compound & symmetry & case & theory & remark & result \\
\hline
orthorhombic SrY2Zn5PdAu & Cmcm & - & ML-r2SCAN meta-GGA & - & interband ε2 (1.5 eV) 22 \\
orthorhombic Sc2Pt2Ag & Immm & - & ML-r2SCAN meta-GGA & - & absorption of a small sphere in water (400 to 700 nm) 16 μm²/μm³ \\
monoclinic Rh3Pt3Ag2 & C2/m & - & ML-r2SCAN meta-GGA & - & resistivity times mean free path along best axis 8 ×10⁻¹⁶ Ω m² \\
Ca2RhC2 & P-3m1 & - & ML-r2SCAN meta-GGA & - & elastic constant (C44) 14 GPa \\
monoclinic Ga4GeO8 & C2/m & nitrogen-for-oxygen substitution & ML-r2SCAN with HSE06 band edges & further charges may be stable & transition level below conduction band (+1/0) 3.6 eV \\
CsBr3 & I41md & - & ML-r2SCAN+rVV10 & - & vibrational free energy (600 K) -283 meV/atom \\
FeHf2Ga4 & I4/mmm & (101) surface & ML-r2SCAN meta-GGA & - & tensile surface stress averaged over directions 1.9 N/m \\
trigonal La2WO6 & P31c & - & ML-r2SCAN meta-GGA & - & elastic constant (C13) 85 GPa \\
ScGeIrPt2 & I-4m2 & - & ML-r2SCAN meta-GGA & - & highest plasma frequency 3.6 eV \\
orthorhombic MgB2C & Cmcm & - & ML-r2SCAN meta-GGA & - & cohesive energy 5.6 eV/atom \\
Hf3CrB7 & Cmcm & - & ML-r2SCAN meta-GGA & - & interband ε2 (1 eV) 33 \\
orthorhombic Sc4PtSi12 & Pmmn & - & ML-r2SCAN meta-GGA & - & interband ε2 (1.25 eV) 32 \\